Predictions of a model fitted to DFT

When orthorhombic AlBiSe₃ (Cmc2₁) is calculated with ML-r²SCAN, the mean electron mass is 0.53 electron masses.

When amorphous In₀.₄₅Te₀.₄₂Ge₀.₁₃ is calculated with ML-r2SCAN+rVV10 (remark: a learned potential made the glass), the Young's modulus is 33.3 GPa.

When Ac vacancy in Rb2AcF5 (Cmcm) (in the growth that favours it most) is calculated with ML-r2SCAN with HSE06 band edges (remark: further charges may be stable), the formation energy with Fermi level in mid gap is 0.73 eV.

When amorphous Zn0.6Zr0.4O1.4 on monolayer MoTe2 is calculated with ML-r2SCAN with hybrid band edges (remark: a learned potential made the glass; this method failed a lab check), the electron barrier is 1.18 eV.

When a dilute solid solution of tungsten in cubic Ir (Fm-3m) is calculated with ML-r²SCAN, the heat of solution from its element is -1.21 eV.

We ran ML-r2SCAN+rVV10 with HSE06 band edges on a B2 SmRh(100) contact on antifluorite sodium telluride (111) (remark: this method failed a lab check; 4f levels left out) and found that its electron barrier is 0.41 eV.

When a cubic lead selenide (111)/orthorhombic GaO₂H(100) heterostructure is calculated with ML-r2SCAN+rVV10 with HSE06 band edges, the valence offset (film less substrate) is 4.69 eV.

We ran ML-r²SCAN on trigonal Pt₂ZnO₆ (P-31m) and found that its shear modulus is 53 GPa.